These calculated values have been blurred a little, so none is exact

Task: estimate the approximate DFT-r2SCAN result for migration of the Au interstitial in rhombohedral AlLaO3 [R-3c] (+3 charge state).
Answer: 3D migration barrier 3.04 eV

Q: What does approximate DFT-HSE06 give for Ru migration by the interstitial mechanism in ZnSe [F-43m] (zinc-blende, charge 0, unpaired electrons: 2)?
A: The 3D migration barrier is 0.55 eV.

Q: What does approximate DFT-r2SCAN give for Ti migration by the interstitial mechanism in Y2O3 [Ia-3] (bixbyite, charge +4) (remark: r2SCAN's barrier changed by -0.51 eV from the smaller supercell to the larger, so it may not be converged in the cell's size)?
A: The 3D migration barrier is 2.33 eV.

Task: estimate the approximate DFT-HSE06 result for N migration by the vacancy mechanism in TiO2 [I41/amd] (anatase, on O's site, paired with a vacancy of O, charge +1) (remark: The lowest form's or the saddle's largest moves, in the smaller cell and then in HSE06, add up to over 0.8 Å, so HSE06's value is less sure).
Answer: migration barrier along [0 1 0] 2.5 eV

Q: What does approximate DFT-r2SCAN give for migration of the Ga_Ni–V_Ni pair in fcc Ni [Fm-3m]?
A: The 3D migration barrier is 0.8 eV.

Q: What does approximate DFT-r2SCAN give for migration of the Ag_Rh–V_Rh pair in fcc Rh [Fm-3m]?
A: The 3D migration barrier is 2.1 eV.

Task: estimate the approximate DFT-r2SCAN result for P migration by the interstitial mechanism in Y3Al5O12 [Ia-3d] (garnet, charge +5).
Answer: 3D migration barrier 3.13 eV

Q: What does approximate DFT-r2SCAN give for migration of the Sn_Si–V_Si pair in diamond-cubic Si [Fd-3m] (neutral) (remark: In r2SCAN, at the lowest form, the triplet lies only +0.04 eV from the closed shell before it relaxes, and it has a path only in the smaller cell)?
A: The 3D migration barrier is 1.52 eV.

Q: What does approximate DFT-HSE06 give for migration of the C_O–V_O pair in rutile SnO2 [P4_2/mnm] (neutral, unpaired electrons: 2) (remark: At the lowest form or the saddle a carrier is only weakly bound, and spreads over much of the supercell)?
A: The migration barrier along [0 0 1] is 2.32 eV.

Task: estimate the approximate DFT-r2SCAN result for migration of the Fe_Ga–V_Ga pair in zinc-blende GaSb [F-43m] (-3 charge state, unpaired electrons: 5).
Answer: 3D migration barrier 1.85 eV

Task: estimate the approximate DFT-r2SCAN result for Si migration by the interstitial mechanism in SnO [P4/nmm] (tetragonal, charge +2) (remark: r2SCAN's barrier changed by +0.76 eV from the smaller supercell to the larger, so it may not be converged in the cell's size; The r2SCAN search in 216 sites also met a path whose top is at only about 1.3 eV).
Answer: energy barrier for migration within the (0 0 1) plane 1.67 eV

Task: estimate the approximate DFT-r2SCAN result for migration of the Ru interstitial in zinc-blende BAs [F-43m] (neutral, unpaired electrons: 2).
Answer: 3D migration barrier 2.09 eV

Q: What does approximate DFT-r2SCAN give for migration of the S interstitial in β-Si3N4 [P6_3/m] (neutral)?
A: The migration barrier along [0 0 1] is 0.81 eV.

Q: What does approximate DFT-r2SCAN give for migration of the Zn_Ni–V_Ni pair in fluorite-type NiSi2 [Fm-3m] (remark: In r2SCAN the search met a form with two or more host atoms on other elements' sites, 3.2 eV under the path's top)?
A: The 3D migration barrier is 4.01 eV.

Q: What does approximate DFT-r2SCAN give for migration of the Au interstitial in cuprite Cu2O [Pn-3m] (-1 charge state) (remark: The lowest form's or the saddle's largest moves, in the smaller cell and then in HSE06, add up to over 0.8 Å, so HSE06's value is less sure)?
A: The 3D migration barrier is 0.39 eV.

Q: What does approximate DFT-r2SCAN give for migration of the F interstitial in rock-salt TiN [Fm-3m]?
A: The 3D migration barrier is 0.24 eV.

Q: What does approximate DFT-r2SCAN give for migration of the B_Ge–V_Ge pair in diamond-cubic Ge [Fd-3m] (-2 charge state, unpaired electrons: 1) (remark: The search reached its limit of time before it had tried every likely hop, so a lower path is likelier than usual; At the lowest form or the saddle a carrier is only weakly bound, and spreads over much of the supercell)?
A: The 3D migration barrier is 1.85 eV.

Q: What does approximate DFT-r2SCAN give for migration of the F interstitial in rutile GeO2 [P4_2/mnm] (+1 charge state)?
A: The migration barrier along [1 -1 0] is 2.05 eV.

Q: What does approximate DFT-HSE06 give for migration of the Zn interstitial in bixbyite In2O3 [Ia-3] (+2 charge state)?
A: The 3D migration barrier is 0.47 eV.

Q: What does approximate DFT-r2SCAN give for Be migration by the interstitial mechanism in ZnO [P63mc] (wurtzite, charge +2)?
A: The energy barrier for migration within the (0 0 1) plane is 0.54 eV.

Q: What does approximate DFT-r2SCAN give for migration of the H interstitial in bixbyite Sc2O3 [Ia-3] (-1 charge state)?
A: The 3D migration barrier is 2.1 eV.